Machine-learning estimates, not calculations

Compound, Method, Remark, Result
Au(111) bonded to Sr-terminated SrZrO3(101) (orthorhombic perovskite type), ML-estimated r2SCAN+rVV10, this method failed a lab check: a work of adhesion's change between two substrates, ideal work of separation (W_sep) 0.85 J/m^2
cubic LaB6(111) grown on cubic PrMg2(111), ML-estimated r2SCAN+rVV10, -, separation work 2.23 J/m^2
P-6m2 ZrTe(10-11) on P63/mmc BaAgSb(10-10), ML-estimated r2SCAN+rVV10, this method failed a lab check: work of separation, separation work 1.04 J/m^2
rhombohedral Sr2NI(10-14) grown on hexagonal SrP(10-10), ML-estimated r2SCAN+rVV10, -, separation work 0.69 J/m^2
cubic Co(111) grown on trigonal BaZnO2(10-10), ML-estimated r2SCAN+rVV10, this method failed a lab check: work of separation, separation work 1.65 J/m^2
monoclinic Ba3As14(010) grown on cubic TlBr(110), ML-estimated r2SCAN+rVV10, -, separation work 0.37 J/m^2
Im-3m Mo(110) on P21/c SrBiO3(10-1), ML-estimated r2SCAN+rVV10, this method failed a lab check: work of separation, separation work 3.55 J/m^2
P4/mmm MnPd(101) on Fm-3m Au(100), ML-estimated r2SCAN+rVV10, -, separation work 2.86 J/m^2
I4/mmm HfH2(101) on I41md TaP(103), ML-estimated r2SCAN+rVV10, -, separation work 2.73 J/m^2
cubic ScRh3(110) grown on orthorhombic CsPbBr3(010), ML-estimated r2SCAN+rVV10, this method failed a lab check: work of separation, separation work 1.76 J/m^2
cubic HoMg(100) grown on cubic Pd(100), ML-estimated r2SCAN+rVV10, -, separation work 4.44 J/m^2
I-4 Ni3P(110) on Cmc21 Cs2S3(110), ML-estimated r2SCAN+rVV10, this method failed a lab check: work of separation, separation work 0.65 J/m^2
rhombohedral MgPSe3(0001) grown on cubic Li2O(111), ML-estimated r2SCAN+rVV10, -, separation work 0.31 J/m^2
Im-3m K(110) on Fm-3m Mg2Si(110), ML-estimated r2SCAN+rVV10, this method failed a lab check: work of separation, separation work 0.65 J/m^2
P63/mmc Cd(10-10) on I4/mmm Dy2O2Te(103), ML-estimated r2SCAN+rVV10, this method failed a lab check: work of separation, separation work 0.7 J/m^2
Cmcm Fe3Al2Si4(010) on Fd-3m Lu2Sn2O7(110), ML-estimated r2SCAN+rVV10, this method failed a lab check: work of separation, separation work 2.53 J/m^2
tetragonal WB(112) grown on cubic LuS(100), ML-estimated r2SCAN+rVV10, -, separation work 2.36 J/m^2
Fm-3m Fe3Al(111) on P6/mmm YSi2(11-20), ML-estimated r2SCAN+rVV10, -, separation work 3.45 J/m^2
hexagonal CaAgAs(10-10) grown on orthorhombic Cs2Se3(110), ML-estimated r2SCAN+rVV10, -, separation work 0.87 J/m^2
Cmcm ZrSi(010) on Fd-3m LuIr2(111), ML-estimated r2SCAN+rVV10, -, separation work 4.23 J/m^2
cubic NiAl(110) grown on tetragonal Rb2HgO2(001), ML-estimated r2SCAN+rVV10, this method failed a lab check: work of separation, separation work 0.4 J/m^2
I4/mcm Ta5Si3(110) on P-3m1 Ti2O(0001), ML-estimated r2SCAN+rVV10, -, separation work 4.96 J/m^2
orthorhombic AlGaN2(010) [wurtzite (10-10)] grown on 6H SiC(10-10), ML-estimated r2SCAN+rVV10, -, separation work 4.54 J/m^2
tetragonal Ba2OTe(001) grown on HfO2(110) (Pca2_1), ML-estimated r2SCAN+rVV10, -, separation work 1.18 J/m^2
hexagonal NbB2(10-11) grown on hexagonal Tl(0001), ML-estimated r2SCAN+rVV10, -, separation work 1.31 J/m^2
Pm-3m TbMg(100) on Fm-3m NdS(100), ML-estimated r2SCAN+rVV10, -, separation work 1.47 J/m^2
I4/mcm Cr5B3(101) on P42/n Zr3Ge(100), ML-estimated r2SCAN+rVV10, -, separation work 5.08 J/m^2
trigonal IrGe4(0001) grown on rhombohedral Ba2BiSbO6(10-11), ML-estimated r2SCAN+rVV10, this method failed a lab check: work of separation, separation work 1.5 J/m^2
Pt3Sn(111) bonded to HfGeO4(112) (scheelite type), ML-estimated r2SCAN+rVV10, this method failed a lab check: a work of adhesion's change between two substrates, ideal work of separation (W_sep) 1.31 J/m^2
rhombohedral Ti2O3(01-12) grown on hexagonal MoN(11-20), ML-estimated r2SCAN+rVV10, -, separation work 3.26 J/m^2
cubic YIr2(100) grown on trigonal Sm2O2S(01-11), ML-estimated r2SCAN+rVV10, this method failed a lab check: work of separation, separation work 1.55 J/m^2
I4/mmm NbGa3(101) on I4/mcm Mo5Ge3(110), ML-estimated r2SCAN+rVV10, -, separation work 3.58 J/m^2